At the ML-r²SCAN level, CrNiPdWAu4 (P-3m1) shows a predicted band gap E<sub>g</sub> of 0.00 eV. At the ML-r²SCAN, quasi-harmonic to first order level, Ti<sub>2</sub>PN (P6<sub>3</sub>/mmc, no. 194) shows a mean linear thermal expansion coefficient at room temperature from r2SCAN of 7.3 10⁻⁶/K. At the ML-r²SCAN+rVV10 with HSE06 band edges level, Fm-3m NdSe(100) on Pbam PbZrO3(001) (remark: this method failed a lab check; 4f levels left out) shows a barrier height Φ<sub>Bn</sub> of -0.18 eV. At the ML-r²SCAN level, a-Al<sub>25.2</sub>In<sub>14.8</sub>O<sub>60</sub> (remark: a learned potential made the glass) shows an ε(0) of 11.2. At the ML-HSE level, Sr<sub>K</sub> in K<sub>2</sub>LiAlH<sub>6</sub> (R-3m, no. 166) (remark: further charges may be stable) shows a (0/+) level relative to the valence band maximum of 3.66 eV. At the ML-r²SCAN with HSE06 band edges level, a TiNiGa contact on gallium antimonide (110) (remark: this method failed a lab check) shows a barrier height Φ<sub>Bn</sub> of 0.24 eV. According to ML-r²SCAN+rVV10, the Nb<sub>2</sub>Se<sub>5</sub> (210) surface (Pm, no. 6) has an E<sub>vac</sub> − E<sub>F</sub> of 5.17 eV. At the ML-r²SCAN with hybrid band edges level, a film of Ga<sub>0.8</sub>Be<sub>0.2</sub>O<sub>1.6</sub> on 4H-SiC (remark: a learned potential made the glass; this method failed a lab check) shows a conduction band offset (CBO, Ga<sub>0.8</sub>Be<sub>0.2</sub>O<sub>1.6</sub> relative to 4H-SiC) of -0.62 eV.